| compound | functional | remark | result |
|---|---|---|---|
| Pm-3m LaAlO3(110) on P63/mmc Na3P(10-10) | ML-r2SCAN+rVV10 with HSE06 band edges | - | barrier height for holes going from LaAlO$_{3}$ to Na$_{3}$P -3.30 eV |
| diamond(001)–MgLa interface | ML-r2SCAN with HSE06 band edges | this method failed a lab check | n-type Schottky barrier 4.44 eV |
| Pt$_{3}$Sn(111) deposited on NbB(111) | ML-r2SCAN+rVV10 | this method failed a lab check | work of separation 3.84 J m⁻² |
| glassy Si$_{0.87}$Y$_{0.13}$O$_{1.48}$N$_{0.303}$ | ML-DFT-r2SCAN | a learned potential made the glass | ΔE$_{f}$ -2.64 eV per atom |